Surrogate-model predictions

trimolybdenum silicide (110)/V8N(110) / estimated r²SCAN+rVV10 / work of separation: 5.4 J/m²
Pa-3 PdAs2(111) on P63mc CdS(0001)A / estimated r²SCAN+rVV10 (remark: this method failed a lab check: work of separation) / work of separation: 1.07 J/m²
Hf5Ge3(10-11)/zirconium trialuminide (101) / estimated r²SCAN+rVV10 / work of separation: 2.92 J/m²
cobalt monogermanide (110)/MgAu(100) / estimated r²SCAN+rVV10 / work of separation: 2.45 J/m²
Ca3PN(110)/arsenic trisulfide (010) / estimated r²SCAN+rVV10 / work of separation: 0.75 J/m²
SiC2N4(110)/silver indium telluride (110) / estimated r²SCAN+rVV10 / work of separation: 0.29 J/m²
LuRh2(110)/magnesium silicide (110) / estimated r²SCAN+rVV10 (remark: this method failed a lab check: work of separation) / work of separation: 3.07 J/m²
R-3m Pt2Te3(0001) on Pm-3m FeNi3(100) / estimated r²SCAN+rVV10 / work of separation: 1.92 J/m²
Pm-3m HoRh(110) on Pnma Co2Si(101) / estimated r²SCAN+rVV10 / work of separation: 3.65 J/m²
Fm-3m Rb2PtCl6(110) on Pm-3m SrTiO3(110) / estimated r²SCAN+rVV10 / work of separation: 0.27 J/m²
Mo2GaC(0001)/rhombohedral gallium oxide (01-12) / estimated r²SCAN+rVV10 (remark: this method failed a lab check: work of separation) / work of separation: 2.87 J/m²
barium tungstate (001)/praseodymium scandate (001) / estimated r²SCAN+rVV10 / work of separation: 1.14 J/m²